Machine-learning estimates, not calculations

| Compound | Space group | Case | Method | Result |
|---|---|---|---|---|
| 4H-carborundum | - | nearest-neighbor Ti<sub>Si</sub>–K<sub>i</sub> pair | ML-HSE06 | pairing energy for neutral defects (positive means attraction) 1.09 eV |
| monoclinic HfO2 | P21/c | Ti on Hf's site next to interstitial H | ML-HSE06 | pairing energy for neutral defects (positive means attraction) 2.28 eV |
| gallium mononitride (GaN) | - | nearest-neighbor Sn<sub>Ga</sub>–K<sub>i</sub> pair | ML-estimated HSE06 | pairing energy for Sn<sub>Ga</sub><sup>1+</sup> + K<sub>i</sub><sup>1+</sup> ⇌ (Sn<sub>Ga</sub>-K<sub>i</sub>)<sup>2+</sup> (positive means attraction) -0.45 eV |
| beta-Ga2O3 | C2/m | C on O's site next to Nb on Ga's site | ML-HSE06 | pairing energy for C<sub>O</sub><sup>0</sup> + Nb<sub>Ga</sub><sup>0</sup> ⇌ (C<sub>O</sub>-Nb<sub>Ga</sub>)<sup>0</sup> (positive means attraction) 1.51 eV |